Surrogate-model predictions

Within surrogate r2SCAN+rVV10, Fd-3m ScNi2(111) on P63/mmc Co(10-11) is found to have a work of separation W$_{sep}$ of 4.1 J m⁻².
Within surrogate r2SCAN+rVV10, Pt(100) on top of MgGeAs$_{2}$(001) (remark: this method failed a lab check: work of separation) is found to have a work of separation W$_{sep}$ of 3.3 J m⁻².
Within surrogate r2SCAN+rVV10, LiPd(0001) on top of Hf$_{5}$Al$_{3}$N(10$\bar{1}$0) is found to have a work of separation W$_{sep}$ of 3.8 J m⁻².
Within surrogate r2SCAN+rVV10, TbTe(100) on top of tetragonal GeO$_{2}$(100) (remark: this method failed a lab check: work of separation) is found to have a work of separation W$_{sep}$ of 1.8 J m⁻².
Re(0001) on top of SrTl(100) was studied in surrogate r2SCAN+rVV10, where its work of separation W$_{sep}$ equals 2.3 J m⁻².
ZrH$_{2}$(112) on top of hexagonal CdS(11$\bar{2}$0) was studied in surrogate r2SCAN+rVV10 (remark: this method failed a lab check: work of separation), where its work of separation W$_{sep}$ equals 1.4 J m⁻².
Within surrogate r2SCAN+rVV10, I-43d Cu15Si4(100) on P63/mmc TiSe(10-10) is found to have a work of separation W$_{sep}$ of 1.5 J m⁻².
Fm-3m Cu(110) on R3m RbIO3(11-20) was studied in surrogate r2SCAN+rVV10 (remark: this method failed a lab check: work of separation), where its work of separation W$_{sep}$ equals 1 J m⁻².
HoAs(100) on top of ZrAl$_{3}$(001) was studied in surrogate r2SCAN+rVV10, where its work of separation W$_{sep}$ equals 1.9 J m⁻².
Bi(0001) on top of SrMg$_{2}$As$_{2}$(0001) was studied in surrogate r2SCAN+rVV10 (remark: this method failed a lab check: work of separation), where its work of separation W$_{sep}$ equals 0.5 J m⁻².
Within surrogate r2SCAN+rVV10, Ti$_{3}$AlC(110) on top of NbRuSb(100) (remark: this method failed a lab check: work of separation) is found to have a work of separation W$_{sep}$ of 3.4 J m⁻².
Pm-3m CsBr(110) on Fm-3m GeTe(100) was studied in surrogate r2SCAN+rVV10, where its work of separation W$_{sep}$ equals 0.3 J m⁻².
Within surrogate r2SCAN+rVV10, MoN(10$\bar{1}$0) on top of Nb(110) is found to have a work of separation W$_{sep}$ of 5 J m⁻².
TaSi$_{2}$(0001) on top of TbMg(111) was studied in surrogate r2SCAN+rVV10, where its work of separation W$_{sep}$ equals 2.7 J m⁻².
Within surrogate r2SCAN+rVV10, ZrSi$_{2}$(010) on top of ZrS$_{3}$(001) (remark: this method failed a lab check: work of separation) is found to have a work of separation W$_{sep}$ of 2 J m⁻².
ZrS$_{3}$(001) on top of RhF$_{3}$(01$\bar{1}$2) was studied in surrogate r2SCAN+rVV10, where its work of separation W$_{sep}$ equals 0.5 J m⁻².